ML-r2SCAN gives hexagonal Fe5Ga3C in P63/mcm a d(log moment)/d(log volume) of 0.93.
ML-r²SCAN+U gives La3MnCr5O14 in P321 a d(log moment)/d(log volume) of 0.27.
ML-r²SCAN+rVV10 gives tetragonal Tl2CeP2S7 in P-421c a d(log moment)/d(log volume) of 0.05.
ML-r²SCAN+U gives tetragonal FeAlNbO6 in P42nm a d(log moment)/d(log volume) of 0.53.
ML-r2SCAN predicts that rhombohedral Zn2AlCr3Te8 in R-3m has a d(log moment)/d(log volume) of 0.46.
ML-r2SCAN gives LaNi9Ga2 in P4/mmm a d(log moment)/d(log volume) of 1.41.
ML-r²SCAN+U predicts that tetragonal CrMoO4F in P4/nmm has a d(log moment)/d(log volume) of 0.12.
ML-r2SCAN gives MnCr7Fe4N2 in Fd-3m a d(log moment)/d(log volume) of 1.68.
ML-r2SCAN predicts that MgTiFe2 in P4/mmm has a d(log moment)/d(log volume) of 1.15.
ML-r2SCAN predicts that cubic VO2Zn in Fm-3m has a d(log moment)/d(log volume) of 0.31.
ML-r2SCAN predicts that orthorhombic LaMn6Ta6 in Imm2 has a d(log moment)/d(log volume) of 1.47.
ML-r2SCAN gives CrRh2Co in P4/mmm a d(log moment)/d(log volume) of 1.43.
ML-r2SCAN predicts that tetragonal LaRhFeAs2 in P4/nmm has a d(log moment)/d(log volume) of 0.93.
ML-r2SCAN gives tetragonal AgSb2RuC8 in P4mm a d(log moment)/d(log volume) of 1.30.
ML-r2SCAN gives Co2TiMn in Fm-3m a d(log moment)/d(log volume) of 0.85.
ML-r²SCAN+U predicts that hexagonal K2MnF6 (potassium hexafluoromanganate) in P63/m has a d(log moment)/d(log volume) of 0.05.